Estimated by a model fitted to DFT

Im-3m Fe(100) on Fd-3m Si(100) / ML-predicted r2SCAN+rVV10 (remark: this method failed a lab check: work of separation) / W$_{sep}$: 4.07 J/m^2
Fm-3m TbTe(100) on Fm-3m YH2(111) / ML-predicted r2SCAN+rVV10 / W$_{sep}$: 0.96 J/m^2
Co (0001)/tugarinovite-structured WO$_2$ (111) interface / ML-predicted r2SCAN+rVV10 (remark: this method has passed no lab check, and failed one on pairs that react) / W$_{sep}$: 2.17 J/m^2
I41/amd WB(001) on P-3m1 Ti2O(0001) / ML-predicted r2SCAN+rVV10 / W$_{sep}$: 5.5 J/m^2